Machine-learning estimates, not calculations

[estimated r²SCAN+rVV10] orthorhombic PtGe (001)/orthorhombic ZrGe₂ (021): ideal work of separation = 2.07 J/m²
[estimated r²SCAN+rVV10] cubic KZnF₃ (100)/palmierite-type Ba₃P₂O₈ (0001): ideal work of separation = 0.51 J/m²
[estimated r²SCAN+rVV10] R-3m RbDyO2(0001) on Fm-3m Rb2SnCl6(111): ideal work of separation = 0.31 J/m²
[estimated r²SCAN+rVV10] tetragonal FePt (101)/monoclinic VS₄ (111̄) (remark: this method failed a lab check: work of separation): ideal work of separation = 1.57 J/m²